Neural-network predictions for real and hypothetical materials (not first-principles results)

At the ML-r2SCAN+rVV10 level, non-crystalline Ge–As–Te–Se (32 at.% Ge, 19 at.% As, 12 at.% Te and 37 at.% Se) (remark: a learned potential made the glass) shows a density of 4.72 g/cm³.

According to ML-r2SCAN+rVV10, non-crystalline aluminum tin germanium oxide (Sn/(Al+Sn+Ge) = 0.33, Ge/(Al+Sn+Ge) = 0.29) (remark: a learned potential made the glass) has a density of 4.87 g/cm³.

According to ML-r2SCAN+rVV10, non-crystalline SiAlBaON (20.2 at.% Si, 12.8 at.% Al, 8.2 at.% Ba, 40.5 at.% O and 18.2 at.% N) (remark: a learned potential made the glass) has a density of 3.50 g/cm³.

According to ML-r2SCAN+rVV10, non-crystalline silicon sodium lanthanum oxide (Na/(Si+Na+La) = 0.05, La/(Si+Na+La) = 0.04) (remark: a learned potential made the glass) has a density of 2.42 g/cm³.

According to ML-r2SCAN+rVV10, non-crystalline Ga–Sb–Te–Se (8 at.% Ga, 22 at.% Sb, 21 at.% Te and 49 at.% Se) (remark: a learned potential made the glass) has a density of 5.25 g/cm³.

According to ML-r2SCAN+rVV10, non-crystalline silicon germanium oxide (Si0.51Ge0.49O2) (remark: a learned potential made the glass) has a density of 2.91 g/cm³.

At the ML-r2SCAN+rVV10 level, non-crystalline silicon lanthanum zirconium oxide (La/(Si+La+Zr) = 0.41, Zr/(Si+La+Zr) = 0.07) (remark: a learned potential made the glass) shows a density of 4.46 g/cm³.

According to ML-r2SCAN+rVV10, non-crystalline HfSiBaON (16.4 at.% Hf, 11.8 at.% Si, 9.9 at.% Ba, 52.5 at.% O and 9.3 at.% N) (remark: a learned potential made the glass) has a density of 6.20 g/cm³.

According to ML-r2SCAN+rVV10, amorphous Mo91Al9 oxide (remark: a learned potential made the glass) has a density of 4.47 g/cm³.

According to ML-r2SCAN+rVV10, non-crystalline aluminum niobium oxide (Nb/(Al+Nb) = 0.11) (remark: a learned potential made the glass) has a density of 3.48 g/cm³.

At the ML-r2SCAN+rVV10 level, non-crystalline Ga–P–Se (20 at.% Ga, 6 at.% P and 74 at.% Se) (remark: a learned potential made the glass) shows a density of 4.35 g/cm³.

At the ML-r2SCAN+rVV10 level, non-crystalline titanium hafnium aluminum silicon oxide (Hf/(Ti+Hf+Al+Si) = 0.43, Al/(Ti+Hf+Al+Si) = 0.1, Si/(Ti+Hf+Al+Si) = 0.03) (remark: a learned potential made the glass) shows a density of 6.38 g/cm³.